{"formula": "Ti2Sr3O7", "sg": "#36", "xc": "ML-r2SCAN", "mean lattice thermal conductivity with one isotope of each element at 300 K by the Boltzmann equation in r2SCAN [W/(m K)]": 2.92}